Estimated by a model fitted to DFT

Calculations on the tungsten (110)/BaO-terminated barium stannate (001) interface with ML-r2SCAN+rVV10 (remark: this method failed a lab check: a work of adhesion's change between two substrates) yield a work of separation (WoS) of 1.22 J m-2.

Calculations on monoclinic Ni3Sn4 (001)/tetragonal Ca4Sb2O (001) with ML-r2SCAN+rVV10 (remark: this method failed a lab check: work of separation) yield a work of interfacial separation of 1.01 J m-2.

With ML-r2SCAN+rVV10, we obtain for tetragonal Hf5Te4 (110)/hexagonal lithium phosphide (0001) (remark: this method failed a lab check: work of separation) a work of interfacial separation of 0.63 J m-2.

Calculations on trigonal silicon ditelluride (0001)/tetragonal V3B2 (201) with ML-r2SCAN+rVV10 yield a work of interfacial separation of 2.44 J m-2.

With ML-r2SCAN+rVV10, we obtain for orthorhombic platinum silicide (100)/M-NdNbO4 (010) (remark: this method failed a lab check: work of separation) a work of interfacial separation of 1.23 J m-2.

Calculations on the beryllium (0001)/Sr-terminated strontium hafnate (010) interface with ML-r2SCAN+rVV10 (remark: this method failed a lab check: a work of adhesion's change between two substrates) yield a work of separation (WoS) of 1.01 J m-2.

Calculations on Pnma Fe3C(010) on Pmc21 AlInN2(110) [wurtzite (10-10)] with ML-r2SCAN+rVV10 (remark: this method failed a lab check: work of separation) yield a work of interfacial separation of 2.51 J m-2.

Calculations on the iridium (111)/Mo-terminated trimolybdenum silicide (110) interface with ML-r2SCAN+rVV10 (remark: this method has passed no lab check, and failed one on pairs that react) yield a work of separation (WoS) of 5.2 J m-2.

With ML-r2SCAN+rVV10, we obtain for fcc copper (111)/M'-type gadolinium tantalate (010) (remark: this method failed a lab check: work of separation) a work of interfacial separation of 0.79 J m-2.

With ML-r2SCAN+rVV10, we obtain for Cmcm TaB(010) on P6/mmm TaB2(10-11) a work of interfacial separation of 4.55 J m-2.

With ML-r2SCAN+rVV10, we obtain for P63/mmc Ru(10-11) on P63/mmc Ti(0001) a work of interfacial separation of 6.35 J m-2.

With ML-r2SCAN+rVV10, we obtain for cubic ZrMo2 (110)/orthorhombic potassium triselenide (100) (remark: this method failed a lab check: work of separation) a work of interfacial separation of 3.34 J m-2.

With ML-r2SCAN+rVV10, we obtain for P6/mmm TaB2(0001) on Fm-3m YH2(111) a work of interfacial separation of 2.83 J m-2.

Calculations on the potassium (110)/tungsten carbide-structured tantalum nitride (10−10) interface with ML-r2SCAN+rVV10 (remark: this method has passed no lab check, and failed one on pairs that react) yield a work of separation (WoS) of 1.19 J m-2.

With ML-r2SCAN+rVV10, we obtain for face-centered cubic gold (100)/cubic tantalum carbide (100) a work of interfacial separation of 1.9 J m-2.

Calculations on tetragonal CuBSe2 (110)/rhombohedral RbLaO2 (0001) with ML-r2SCAN+rVV10 yield a work of interfacial separation of 0.28 J m-2.